A fitted model's guesses for real and hypothetical materials (not calculations)

## TaNi2–β-Ga2O3 (100) interface
ML-r2SCAN with HSE06 band edges results
remark: this method failed a lab check
n-type SBH: 0.35 eV

## TaPt3–c-BN (110) interface
ML-r2SCAN with HSE06 band edges results
remark: this method failed a lab check
n-type SBH: 3.07 eV

## Cr3Ga–SiGe (001) interface
ML-r2SCAN with HSE06 band edges results
remark: this method failed a lab check
n-type SBH: 0.65 eV

## LaPb3 on AlGaAs2(001)
ML-r2SCAN with HSE06 band edges results
remark: this method failed a lab check
n-type SBH: 0.71 eV

## Ag3Sb–α-Ga2O3 (0001) interface
ML-r2SCAN with HSE06 band edges results
remark: this method failed a lab check
n-type SBH: 1.86 eV

## SrSi–Cd2SeTe (001) interface
ML-r2SCAN with HSE06 band edges results
remark: this method failed a lab check
n-type SBH: -0.40 eV

## Ni–Ge (001) interface
ML-r2SCAN with HSE06 band edges results
remark: this method failed a lab check
n-type SBH: 0.59 eV

## LaSi–AlN (10-10) interface
ML-r2SCAN with HSE06 band edges results
remark: this method failed a lab check
n-type SBH: 2.43 eV

## Mo2B–GaP (001) interface
ML-r2SCAN with HSE06 band edges results
remark: this method failed a lab check
n-type SBH: 1.13 eV

## Hf5Sn3–O-terminated diamond (110) interface
ML-r2SCAN with HSE06 band edges results
remark: this method failed a lab check
n-type SBH: 3.07 eV

## VCoSi–InGaAs2 (110) interface
ML-r2SCAN with HSE06 band edges results
remark: this method failed a lab check
n-type SBH: -0.16 eV

## CuS2 on GaN(000-1)
ML-r2SCAN with HSE06 band edges results
remark: this method failed a lab check
n-type SBH: 1.38 eV

## Hf3Si2 on diamond(001)
ML-r2SCAN with HSE06 band edges results
remark: this method failed a lab check
n-type SBH: 3.93 eV

## ErZn12–β-Ga2O3 (-201) interface
ML-r2SCAN with HSE06 band edges results
remark: this method failed a lab check; 4f levels left out
n-type SBH: -0.03 eV

## YRh2–AlGaN2 (000-1) interface
ML-r2SCAN with HSE06 band edges results
remark: this method failed a lab check
n-type SBH: 1.13 eV

## ZrSi on ZnTe(110)
ML-r2SCAN with HSE06 band edges results
remark: this method failed a lab check
n-type SBH: 0.96 eV